Estimates for ideal, clean interfaces

CdCN2(01-12)/MgS(100) junction by ML-estimated r2SCAN+rVV10 → separation work 0.48 J m⁻²
interface between Ru(0001) and brookite-structured TiO2(001) by ML-estimated r2SCAN+rVV10 (remark: this method failed a lab check: a work of adhesion's change between two substrates) → ideal work of separation (W_sep) 1.53 J m⁻²
CoSi(100)/NiB(010) junction by ML-estimated r2SCAN+rVV10 → separation work 2.92 J m⁻²
PdCoO2(0001)/RbPrSe2(10-14) junction by ML-estimated r2SCAN+rVV10 (remark: this method failed a lab check: work of separation) → separation work 1.91 J m⁻²
Mo3Ge(110)/RbHoS2(10-14) junction by ML-estimated r2SCAN+rVV10 (remark: this method failed a lab check: work of separation) → separation work 1.71 J m⁻²
cubic GeTe(110)/CdSnAs2(110) junction by ML-estimated r2SCAN+rVV10 → separation work 0.76 J m⁻²
Zr2Si(001)/AuSn4(010) junction by ML-estimated r2SCAN+rVV10 → separation work 3.02 J m⁻²
I41/amd Mo2N(001) on P63/mmc Zr3Al3C5(0001) by ML-estimated r2SCAN+rVV10 → separation work 2.78 J m⁻²
Pt(100)/Sn(110) junction by ML-estimated r2SCAN+rVV10 → separation work 3.79 J m⁻²
I-42d SiO2(100) on F-43m TmNiSb(110) by ML-estimated r2SCAN+rVV10 → separation work 2.15 J m⁻²
bcc W(110)/BiFeO3(11-20) junction by ML-estimated r2SCAN+rVV10 (remark: this method failed a lab check: work of separation) → separation work 3.27 J m⁻²
Cmcm YGe(010) on P63/mmc Ti(10-11) by ML-estimated r2SCAN+rVV10 → separation work 3.05 J m⁻²
NiTe2(0001)/K(110) junction by ML-estimated r2SCAN+rVV10 → separation work 0.79 J m⁻²
CuAu(110)/NaCl(110) junction by ML-estimated r2SCAN+rVV10 (remark: this method failed a lab check: work of separation) → separation work 0.56 J m⁻²
Cmcm FeAl6(111) on Pm-3m TmAu(100) by ML-estimated r2SCAN+rVV10 → separation work 2.88 J m⁻²
Co2MnGe(110)/Mo3Te4(01-12) junction by ML-estimated r2SCAN+rVV10 → separation work 1.62 J m⁻²
Cr2O3(01-12)/FeP2(010) junction by ML-estimated r2SCAN+rVV10 → separation work 1.67 J m⁻²
Fd-3m YIr2(111) on P42/mnm RuO2(101) by ML-estimated r2SCAN+rVV10 → separation work 4 J m⁻²
Hf(0001)/NiTe2(0001) junction by ML-estimated r2SCAN+rVV10 → separation work 2.49 J m⁻²
Pa-3 PtP2(110) on P2/c MgWO4(010) by ML-estimated r2SCAN+rVV10 → separation work 0.41 J m⁻²
Pd3P2S8(0001)/Li2Te(111) junction by ML-estimated r2SCAN+rVV10 → separation work 0.13 J m⁻²
interface between CuAu(101) and Ti2N(110) by ML-estimated r2SCAN+rVV10 (remark: this method has passed no lab check, and failed one on pairs that react) → ideal work of separation (W_sep) 3.1 J m⁻²
VH2(111)/Ti3AlC(111) junction by ML-estimated r2SCAN+rVV10 → separation work 3.87 J m⁻²
YbIn(111)/CaI2(0001) junction by ML-estimated r2SCAN+rVV10 (remark: this method failed a lab check: work of separation) → separation work 0.33 J m⁻²